These calculated values have been blurred a little, so none is exact

approximate DFT-HSE06 predicts that Ca on Hf's site next to Sn on Hf's site in monoclinic HfO2 in P21/c has a binding energy (positive if they attract) (Ca_Hf(-2) + Sn_Hf(0) → Ca_Hf–Sn_Hf(-2)) of 0.34 eV.